compound & symmetry & case & theory & remark & result \\
\hline
Br₂O₃WZn₂ & Pccn, No. 56 & vacancy-mediated Zn self-diffusion, ion charge: 2, path: the easiest & ML-r²SCAN+rVV10 on a learned potential's paths & - & migration energy barrier 0.73 eV \\
CdBe4Te4S & Imm2 & Ag on Be's site & ML-HSE06 & further charges may be stable & E(+1/0) - E_VBM 0.01 eV \\
BaO₁₁Se₂Te₂ & Cmc2₁, No. 36 & - & ML-HSE06 & - & high-frequency relative permittivity 3.46 \\
amorphous Ge18Se32Te50 & - & - & ML-r²SCAN & a learned potential made the glass & static dielectric constant 17.9 \\
C₁₂H₁₆Cl₂CuN₄O₈ & P1̄, No. 2 & H diffusing interstitially, ion charge: 2, path: the easiest & ML-HSE06 on a learned potential's paths & - & migration energy barrier 0.60 eV \\
sodium metaaluminate & I4̄2d, No. 122 & - & ML-r²SCAN & - & isotropic average of the lattice thermal conductivity tensor at room temperature without isotopic disorder (phonon Boltzmann equation, r2SCAN meta-GGA) 8.5 W/m-K \\
CdH₆NiRb₂ & P3̄m1, No. 164 & - & ML-r²SCAN & - & effective hole mass 1.71 m₀ \\
C₁₃H₈Br₂ClNO & P1̄, No. 2 & - & ML-r²SCAN+rVV10 & - & bulk modulus B_0 12.5 GPa \\
C₄Nb₂ScTa & P2/m, No. 10 & - & ML-r²SCAN & without LO-TO splitting & top zone-centre optical mode 701 cm-1 \\
InSb/CdS heterojunction on InAs₀.₅Sb₀.₅(001) & - & - & ML-HSE06 with spin–orbit coupling & this method failed a lab check & conduction-band offset (second layer minus the first layer) -0.32 eV \\
(101̄)-oriented Ba₄N₄Ti surface & P1̄, No. 2 & - & ML-r²SCAN & - & surface energy γ 0.48 J m-2 \\
BaHfIr₂MgZn₃ & P4̄m2, No. 115 & - & ML-r²SCAN & - & G 28.3 GPa \\
(310)-oriented B₆Mo₂Ru surface & Cmcm, No. 63 & - & ML-r²SCAN & - & vacuum work function 4.78 eV \\
Heusler Ni₂SnYb & - & - & ML-r²SCAN & - & bulk modulus B_0 113 GPa \\
La2NBr3 & Pbcn & (110) surface & ML-r²SCAN+rVV10 & - & E_vac − E_VBM 6.17 eV \\
amorphous 77.3SiO₂·17.2Y₂O₃·5.5La₂O₃ & - & - & ML-r²SCAN & a learned potential made the glass & predicted E_g (with band tails) 4.61 eV \\